Machine-learning estimates, not calculations

Compound  Case  Functional  Result
monoclinic HfO2  substitutional Mg on the Hf site in the first coordination shell of the Ni_Hf substitutional defect  ML-predicted HSE06  fixed-charge binding energy for Mg_Hf(-2) + Ni_Hf(-3) → Mg_Hf–Ni_Hf(-5) -0.95 eV
c-BAs  Ba on the B sublattice in the first coordination shell of Sn at a site normally held by B  ML-predicted HSE06  association energy for Ba_B(-1) + Sn_B(+1) → Ba_B–Sn_B(0) 0.22 eV